ML-r2SCAN gives amorphous SiO2/HfO2 with a mixed-oxide dipole layer (50% Al, 50% Zr) (remark: a learned potential made the glass; this method failed a lab check; the HfO2 is largely crystalline) a threshold voltage shift of 0.04 V.
ML-r2SCAN+rVV10 predicts that amorphous Ge31Sb18In4Se47 (remark: a learned potential made the glass) has a modulus of elasticity in tension of 29 GPa.
ML-HSE06 + SOC gives InAs/AlAs0.4375Sb0.5625 on AlP(001) (remark: this method failed a lab check) a valence-band edge of InAs above that of AlAs0.4375Sb0.5625 of 0.0 eV.
ML-r2SCAN gives amorphous Al59Si41 oxynitride with 40% N (remark: a learned potential made the glass) a predicted bandgap energy with band tails included of 3.3 eV.
ML-r2SCAN gives AgGe2Si3P2 (P-1) an optical dielectric constant calculated with r2SCAN of 14.
an ML model of a dielectric-dependent hybrid + SOC predicts that the β-Al0.75In0.5Ga0.75O3/β-AlIn0.25Ga0.75O3 heterojunction, pseudomorphic on β-AlGaO3(010) (remark: this method failed a lab check) has a conduction-band edge of β-AlIn0.25Ga0.75O3 above that of β-Al0.75In0.5Ga0.75O3 of 0.8 eV.
an ML model of a learned potential predicts that glassy Mg0.54Si0.46O0.99N0.31 has a mass per unit volume of 2.8 g/cm^3.
ML-r2SCAN+rVV10 with HSE06 band edges gives P63/mmc Zr2N2S(0001) on F-43m SiC(111)B a valence-band edge of Zr2N2S above that of SiC of 0.3 eV.